Output of a DFT surrogate for known or invented materials (not first-principles results).

| Crystal | Symmetry | Functional | Vibrational free energy (600 K) [meV/atom] |
|---|---|---|---|
| Zn₂CaMgTe₄ | P2/m | ML-r²SCAN+rVV10 | -213 |
| Li₂TeO₄ | P2₁/c | ML-r2SCAN | -19 |
| SrCaZnAsP | Cmc21 | ML-r2SCAN | -161 |
| ZnGaVO₄ | C2/m | ML-r²SCAN+U | -33 |
| CsSb₁₈IO₄₃ | P2/m | ML-r2SCAN | -39 |
| Ni₂BeGeTeS₃ | Cm | ML-r²SCAN+rVV10 | -113 |
| Ti2FePtSb2 | I-42d | ML-r2SCAN | -133 |
| ZrMn₃CrSe₈ | Pnnm | ML-r2SCAN | -178 |
| EuCdSbF | P4/nmm | ML-r2SCAN | -213 |
| SrBe5Bi4 | P-3m1 | ML-r²SCAN+rVV10 | -142 |
| K₂LiAsO₄ | Cmc2₁ | ML-r2SCAN | -76 |
| Al₂BiSb | Pna2₁ | ML-r2SCAN | -167 |